Learned estimates of DFT results for materials that may not exist (not first-principles results)

* orthorhombic ScPtAl (space group No. 62): an ML model of the bands' velocities (r2SCAN, with PBEsol's spin-orbit correction) unscreened plasma frequency ω_p from the r²SCAN functional 3.53 eV
* monoclinic Ga5Te7 (space group No. 12): ML-r2SCAN Drude plasma frequency 1.96 eV